Properties predicted by machine learning for materials that may not exist (not first-principles results):

[ML-r2SCAN+rVV10 with HSE06 band edges] Mg2Ca3TeS4 (I-4m2), Tb on Ca's site, in the growth that favours it most (remark: further charges may be stable): formation energy with Fermi level in mid gap = -0.1 eV
[ML-r2SCAN+rVV10 with HSE06 band edges] AgMg(110) on In2O3(0001) (corundum structure): electron barrier = -0.6 eV
[ML-r2SCAN with HSE06 band edges] MgP2O6 (C2/c, monoclinic), interstitial Mg (Mg_i), at the allowed chemical potentials that minimize its formation energy (remark: further charges may be stable): formation energy with Fermi level in mid gap = 2.7 eV
[ML-r²SCAN] Cs2MgH4 (I4/mmm), (001) surface: ionization potential = 3.2 eV
[ML-r2SCAN on a learned potential's paths] Ti5Pt6 (P6_3/mcm, hexagonal), Pt vacancy hopping, path: the easiest: migration barrier = 1.5 eV
[ML-r²SCAN] HgTiN2 (Pna2_1, orthorhombic), (100) slab: ionization potential = 4.9 eV
[ML-HSE] Tl4SiS4 (Cc): predicted band gap = 2.5 eV
[ML-r2SCAN+rVV10] 55.7Al2O3–36.1ZrO2–8.2La2O3 glass (mol%) (remark: a learned potential made the glass): density = 4.2 g/cm³
[ML-r2SCAN+U] BaNi2H12Pb3O12 (P2_1/c, monoclinic): bulk modulus = 40 GPa
[ML-r2SCAN+U] Sr3Mn2O6 (I4/mmm, tetragonal), 300 K: isotopically pure lattice thermal conductivity = 6 W/(m K)
[ML-r2SCAN+rVV10 with HSE06 band edges] 1L MoS2 on a Cd (10-10) electrode (remark: this method failed a lab check): electron barrier = 0.4 eV
[ML-r²SCAN] amorphous K47La34Ge19 oxide (remark: a learned potential made the glass): static dielectric constant = 14